compound; symmetry; method; remark; result
monolayer SnO on VS2; -; ML-r2SCAN+rVV10; -; unrelaxed work of separation 0.3 J/m²
Ir4Ni2Zn; C2/m; ML-r²SCAN; -; formation energy 0.0 eV/atom
F-43m CdSe(100) on F-43m SiC(100); -; ML-r2SCAN+rVV10; this method failed a lab check; work of separation 3.3 J/m²
amorphous Sb48Y32La20 oxynitride with 39% N; -; ML-r²SCAN; a learned potential made the glass; formation energy -2.0 eV/atom
non-crystalline silicon zirconium oxynitride (Si0.75Zr0.25O1.479N0.347); -; ML-r2SCAN+rVV10; a learned potential made the glass; Young's modulus 97 GPa
AuCo2Ga15La6; P4mm; ML-r²SCAN; -; plasma frequency 2.6 eV
Ca2HgF6; P42/mnm; ML-r²SCAN; -; static dielectric constant 7
CuInSe4Si; I-4; ML-r2SCAN+rVV10; -; estimated band gap 1.4 eV